LuNb2InPbO9 (space group Cc) by ML-r2SCAN+SOC -> conduction spin splitting 33 meV
C28H30Cl4O2S2 (space group P-1) by ML-r2SCAN+SOC -> conduction spin splitting 0 meV
Rb6Re4Si3Ru2O27 (space group P3) by ML-r2SCAN+SOC -> conduction spin splitting 5 meV
ordered SrTe0.2Se0.8 (space group Immm) by ML-r2SCAN+SOC -> conduction spin splitting 0 meV
Ba3La2ScAg3Te9 (space group P-1) by ML-r2SCAN+SOC -> conduction spin splitting 0 meV
Hg3Se2Br2 (space group C2/m) by ML-r2SCAN+SOC -> conduction spin splitting 0 meV
TlSc3O6 (space group C2/m) by ML-r2SCAN+SOC -> conduction spin splitting 0 meV
Na6La12Nd2Mo3Cl24 (space group C2/c) by ML-r2SCAN+SOC -> conduction spin splitting 0 meV
CaMgP6O11 (space group R-3) by ML-r2SCAN+SOC -> conduction spin splitting 0 meV
K2ZnTe2 (space group Ibam) by ML-r2SCAN+SOC -> conduction spin splitting 0 meV
Rb2ScBr5 (space group I4mm) by ML-r2SCAN+SOC -> conduction spin splitting 0 meV
Ca8PtGe15O40 (space group Pm) by ML-r2SCAN+SOC -> conduction spin splitting 0 meV